Output of a DFT surrogate for real and hypothetical materials (not calculations):

When a CaAg/Ga2AsSb (001) Schottky contact is calculated with ML-r²SCAN, the γ_int is -1.13 J/m2. When a VNi2Ga/InGaAs2 (001) Schottky contact is calculated with ML-r²SCAN, the γ_int is 0.69 J/m2. We ran ML-r²SCAN on Nb on GaAs(001) and found that its γ_int is 0.20 J/m2. When PdCu3 on CdSe(0001) is calculated with ML-r²SCAN, the γ_int is 0.79 J/m2. When a CaAu5/AlN (10-10) Schottky contact is calculated with ML-r²SCAN, the γ_int is 1.20 J/m2. We ran ML-r²SCAN on an Y3Au2/ZnO (0001) Schottky contact and found that its γ_int is -5.15 J/m2. We ran ML-r²SCAN on TiB on 4H-SiC(0001) and found that its γ_int is 1.71 J/m2. We ran ML-r²SCAN on a NiSi2/4H-SiC (000-1) Schottky contact and found that its γ_int is 1.54 J/m2. We ran ML-r²SCAN on Yb on InGaP2(001) and found that its γ_int is -2.71 J/m2. When a Nb3Sb/GaN (0001) Schottky contact is calculated with ML-r²SCAN, the γ_int is 0.82 J/m2. When a Ni3Sb/Ga2AsSb (001) Schottky contact is calculated with ML-r²SCAN, the γ_int is 0.55 J/m2. When a Zr2Ag/AlGaSb2 (110) Schottky contact is calculated with ML-r²SCAN, the γ_int is -0.30 J/m2. We ran ML-r²SCAN on LaNi3 on AlN(000-1) and found that its γ_int is 1.36 J/m2. We ran ML-r²SCAN on a Sc5Si3/InAs (110) Schottky contact and found that its γ_int is -0.59 J/m2. When a Ta5B6/BeTe (001) Schottky contact is calculated with ML-r²SCAN, the γ_int is 1.99 J/m2. When an ErZn12/O-terminated diamond (001) Schottky contact is calculated with ML-r²SCAN, the γ_int is -3.00 J/m2. When a TiIr/ZnSe (001) Schottky contact is calculated with ML-r²SCAN, the γ_int is 0.60 J/m2. We ran ML-r²SCAN on a Ta3Sn/GaAs (110) Schottky contact and found that its γ_int is 0.81 J/m2. We ran ML-r²SCAN on a NiSi2/6H-SiC (0001) Schottky contact and found that its γ_int is 1.57 J/m2. When a Nb5Si3/Ge (110) Schottky contact is calculated with ML-r²SCAN, the γ_int is 1.19 J/m2. When ZrIr3 on Si(001), with segregated H is calculated with ML-r²SCAN, the γ_int is -0.12 J/m2. When an Y5Ge3/AlAs (001) Schottky contact is calculated with ML-r²SCAN, the γ_int is -0.40 J/m2. We ran ML-r²SCAN on a Pt2Ga3/Ga2AsSb (110) Schottky contact and found that its γ_int is 0.63 J/m2. We ran ML-r²SCAN on a Hf5Si3/ZnO (0001) Schottky contact and found that its γ_int is -3.02 J/m2. When a VCoSi/Si (001) Schottky contact, with interfacial W is calculated with ML-r²SCAN, the γ_int is 1.49 J/m2. We ran ML-r²SCAN on PtCoO2 on O-terminated diamond(001) and found that its γ_int is -2.85 J/m2. When an ErH2/c-BN (001) Schottky contact is calculated with ML-r²SCAN, the γ_int is 2.94 J/m2. When a ScZn/InGaAs2 (110) Schottky contact is calculated with ML-r²SCAN, the γ_int is -0.77 J/m2. We ran ML-r²SCAN on a LaNi3/GaAs (001) Schottky contact and found that its γ_int is -1.16 J/m2. When a VSi2/AlGaN2 (10-10) Schottky contact is calculated with ML-r²SCAN, the γ_int is 2.07 J/m2. When V3Pd on AlGaN2(000-1) is calculated with ML-r²SCAN, the γ_int is 0.49 J/m2. When TaPt3 on InAlP2(110) is calculated with ML-r²SCAN, the γ_int is 0.80 J/m2.